Machine-learning estimates, not calculations

formula; method; remark; work of separation [J/m²]
InGaO3 (0001) [P6_3/mmc] grown on BaZnO2 (10-10) [P3_121]; ML-estimated r2SCAN+rVV10; -; 2.36
Ti (10-10) [P6_3/mmc] grown on VIr3 (110) [Pm-3m]; ML-estimated r2SCAN+rVV10; -; 6.47
Cmcm AgCuS(100) on R-3m MgAl2Se4(0001); ML-estimated r2SCAN+rVV10; -; 0.25
PbTiO3 (100) [Pm-3m] grown on KN3 (112) [I4/mcm]; ML-estimated r2SCAN+rVV10; -; 0.76
P-3m1 Sb2Te(0001) on I4/mmm Hf3Te2(001); ML-estimated r2SCAN+rVV10; -; 0.32
VB (010) [Cmcm] grown on ZnSnAs2 (100) [I-42d]; ML-estimated r2SCAN+rVV10; this method failed a lab check: work of separation; 3.16
P63/mmc Ti(10-10) on P63/mmc Hf(10-10); ML-estimated r2SCAN+rVV10; -; 3.96
Fe2B (101) [I4/mcm] grown on Cu2HgGeS4 (110) [I-42m]; ML-estimated r2SCAN+rVV10; this method failed a lab check: work of separation; 1.7
Pm-3m YPt3(100) on P-421m BaTe3(001); ML-estimated r2SCAN+rVV10; this method failed a lab check: work of separation; 2.27
Bi (01-12) [R-3m] grown on ZrGe (110) [Pnma]; ML-estimated r2SCAN+rVV10; -; 1.27
NbAs (103) [I4_1md] grown on ZrGe (001) [Pnma]; ML-estimated r2SCAN+rVV10; -; 1.93
Ba2Nb5O9 (001) [P4/mmm] grown on TmIn3 (100) [Pm-3m]; ML-estimated r2SCAN+rVV10; -; 1.29
Ta2AlC (0001) [P6_3/mmc] grown on ThNiSn (110) [F-43m]; ML-estimated r2SCAN+rVV10; this method failed a lab check: work of separation; 3.4
TiB2 (0001) [P6/mmm] grown on Pt3Te4 (0001) [R-3m]; ML-estimated r2SCAN+rVV10; -; 2.76
Ni3Si (111) [Pm-3m] grown on Li2Se (111) [Fm-3m]; ML-estimated r2SCAN+rVV10; this method failed a lab check: work of separation; 0.76
HoHg (110) [Pm-3m] grown on K2PdCl4 (201) [P4/mmm]; ML-estimated r2SCAN+rVV10; this method failed a lab check: work of separation; 1.6
ZrTe (10-11) [P-6m2] grown on TiSe (10-10) [P6_3/mmc]; ML-estimated r2SCAN+rVV10; -; 1.43
In (101) in contact with zircon-structured YPO4 (100); ML-estimated r2SCAN+rVV10; this method failed a lab check: a work of adhesion's change between two substrates; 0.47
Tc (10-11) [P6_3/mmc] grown on CoPt (101) [P4/mmm]; ML-estimated r2SCAN+rVV10; -; 4.78
BAsO4 (100) [I-4] grown on LaAlO3 (110) [Pm-3m]; ML-estimated r2SCAN+rVV10; -; 0.9
V2AlC (0001) [P6_3/mmc] grown on RbH (110) [Fm-3m]; ML-estimated r2SCAN+rVV10; this method failed a lab check: work of separation; 1.31
MoN (11-20) [P6_3mc] grown on Ba5Ta4O15 (0001) [P-3m1]; ML-estimated r2SCAN+rVV10; this method failed a lab check: work of separation; 1.59
BaPd (010) [Cmcm] grown on AgBr (100) [Fm-3m]; ML-estimated r2SCAN+rVV10; this method failed a lab check: work of separation; 1.25
MgB2 (10-10) [P6/mmm] grown on KSmS2 (0001) [R-3m]; ML-estimated r2SCAN+rVV10; this method failed a lab check: work of separation; 0.37
La (110) [Fm-3m] grown on LaCu2 (10-11) [P6/mmm]; ML-estimated r2SCAN+rVV10; -; 1.96
P63/mmc Er(10-10) on P63/mmc Re(0001); ML-estimated r2SCAN+rVV10; -; 3.85
W (110) [Im-3m] grown on Pb (100) [Fm-3m]; ML-estimated r2SCAN+rVV10; -; 2.33
Pm-3m YZn(110) on F-43m CuBr(110); ML-estimated r2SCAN+rVV10; this method failed a lab check: work of separation; 1.76
AlTi4N3 (0001) [P6_3/mmc] grown on Ta2N (10-10) [P-31m]; ML-estimated r2SCAN+rVV10; -; 4.42
CaAg (001) [Cmcm] grown on Mg (10-10) [P6_3/mmc]; ML-estimated r2SCAN+rVV10; -; 1.36
Li2CN2 (101) [I4/mmm] grown on La2SiO5 (10-1) [P2_1/c]; ML-estimated r2SCAN+rVV10; -; 0.93
ScPt3 (111) [Pm-3m] grown on Ti3AlN (100) [Pm-3m]; ML-estimated r2SCAN+rVV10; -; 3.93